| Compound | Symmetry | Theory | Static dielectric constant κ |
|---|---|---|---|
| Cs4Al2Ti5Nb4O25 | P1 | ML-r2SCAN | 22.3 |
| TlInF4 | P21/m | ML-r2SCAN | 14.2 |
| BaNaCa4Sb3 | C2/m | ML-r²SCAN and r²SCAN+rVV10 | 16.6 |
| rubidium beryllium phosphate (RbBePO4) | Pna21 | ML-r2SCAN | 6.31 |
| Fr2Tl4PbF8 | P21/c | ML-PBE0 | 16.6 |
| Dy(GeO3)Cl | Pnma | ML-r2SCAN | 9.0 |
| potassium hexatitanate (K2Ti6O13) | P4/m | ML-r2SCAN | 28.8 |
| CoAsO3 | P1 | ML-r²SCANh | 8.1 |